Estimated by a model fitted to DFT

formula  space group  system  theory  remark  thermodynamic charge transition level (-3/-5) from the valence band [eV]
polar orthorhombic HfO2  Pca21  arsenic at a hafnium site paired with an extra, interstitial oxygen atom  surrogate HSE06  shallow levels aren't counted  5.15